# Output of a DFT surrogate for possibly hypothetical materials (not simulated directly)

1. barium lead tungsten oxide Ba2PbWO6 (P21/c): ML-DFT (r2SCAN) estimated Eg 2.41 eV
2. Fr2Rb2ZnSb2 (R-3m): ML-r2SCAN+rVV10 estimated Eg 0.94 eV
3. Ca2Li3N4P (P21): ML-DFT (r2SCAN) estimated Eg 3.02 eV
4. KTcF8 (P4/nmm): ML-DFT (r2SCAN) estimated Eg 1.26 eV